Estimates, from a fitted model

Columns: ML-estimated band gap [eV]; ML-estimated melting point [kelvin]
Li2CuAsSe4 | 1.13, 800
ClO7Sb5 | 3.10, 940
In0.03Ga0.97Se | 2.06, 1200
As0.05Sb0.95Br | 1.28, 530
BaK2Se4Si | 3.29, 1200
Gd3In2Al3O12 (Ia-3d) | 5.03, 2200
NbO7Pr3 | 3.65, 2300
Zn0.4Cd0.6I2 | 3.59, 700
Na2CeS7P2 (P21/c) | 2.30, 1000
Nb4O11Pb2 | 3.01, 1600
Ge0.15Re0.85SSe | 1.12, 1400
Zn6Si5.95Ge0.05O24H12 | 6.02, 1000
GeP2S6Tl2 | 2.25, 740
KLaO3Zn | 4.16, 1600
O3SrZn2 | 3.75, 1800
EuNaPS4 | 2.36, 1100
Ge4K10Se17Zn4 | 2.39, 1000
BaSTe | 1.64, 1300
Mn0.92Mo0.08H0.02O2.01 | 1.35, 1600
O7Ti2Tl2 | 2.59, 1400
GdLa2BrO4 | 4.96, 2100
H2PdBr5.4Cl0.6 | 1.63, 350
Br4I2Rb2Te | 1.67, 820
CsLu6.3Se11Yb0.7 | 1.52, 1900